To the reader: each result here is what a machine-learned model estimates the named functional would give, not a calculation or measurement. Some random noise has been added.

Estimated HSE06 puts the pair binding energy (neutral charge states, negative if unbound) for tetragonal SrTiO3 containing N substituting for O and Re on the Ti sublattice as nearest neighbours at about 1.65 eV.
Within estimated r2SCAN, the dopant segregation energy (positive if the dopant prefers the semiconductor interior to every interface site) for one Ge atom in place of a host Si atom at the buried interface of NbRh3-covered Si(001) (remark: an idealized interface) comes to 0.0 eV.
Here the binding energy (neutral pair relative to its separate neutral parts, positive if bound) for substitutional Cu on the Si site directly beside the Si vacancy in hafnon, HfSiO4 is given by estimated HSE06 as 1.32 eV.
As for the first-neighbour pair formed by one Re atom in place of a host In atom and an interstitial O atom in crystalline InGaZnO4, with Ga and Zn ordered in rows, the binding energy (neutral pair relative to its separate neutral parts, positive if bound) with estimated HSE06 comes out at about 1.1 eV.
We consider a film of Ag(111) on Si-ended V3Si(111) (A15 structure) with 7.9 atoms of H per square nanometre at the interface (remark: not checked against measurements), for which the estimated r2SCAN work of separation (relaxed, with the impurity staying on whichever surface gives the lower energy) is about 1.1 J/m².
Based on estimated HSE06, the pair binding energy (energy of the isolated neutral defects minus that of the neutral pair) for the Be_Si substitutional defect and C occupying one Si site in adjacent positions in the SiGe, ordered as zinc blende (the real alloy is random) lattice is estimated at about 0.0 eV.
For a system consisting of the Pt(111)-on-pseudobrookite-type Ta3N5(110) interface carrying B at a coverage of 0.88 ML (remark: this method failed its lab check), the estimated r2SCAN+rVV10 work of separation after relaxation is about 2.20 J/m2.
What does estimated r2SCAN give for the relaxed separation work of Au(111) on rhombohedral trifluoride-type AlF3(01-12) with a sheet density of 9.0e14 Cl atoms per cm² where the two meet (remark: not checked against measurements)? 0.1 J/m².
Estimated HSE06 total association energy (energy released when the vacancy and all dopants come together, all species neutral) for the dopant-decorated vacancy C2V in Ge: about 0.5 eV.
The short answer is that the estimated r2SCAN interfacial work of separation (both surfaces relaxed, impurity retained by the one that binds it more strongly) for Cr(110) on Ti-ended Mn5Si3-type Ti5Si3(0001) with 10.5 atoms/nm² of Si between them (remark: not checked against measurements) is 4.0 J/m².
In the estimated HSE06 description of a pair of adjacent defects in TiO2 (I41/amd) comprising In at a site normally held by Ti and a single Br atom replacing O, the association energy (energy released on pairing, with all species neutral) is 3.74 eV.
The entry for a complex of a single Sr atom replacing Si and Sc on the Ge sublattice at nearest-neighbour separation in SiGe (F-43m) (remark: all defects neutral) records the estimated HSE06 defect-defect binding energy as 2.4 eV.
Applied to a single W interstitial bound to the vacancy-dopant cluster Bi3V in silicon (remark: all defects neutral), estimated HSE06 gives the interstitial-to-cluster binding energy as about 1.3 eV.
Evaluating the pair stabilization energy (energy saved by combining two neutral defects into a neutral complex) for a defect pair in SiGe, ordered as zinc blende (the real alloy is random) with the S-on-Si substitution next to a single S atom replacing Ge with estimated HSE06 gives about 2.2 eV.
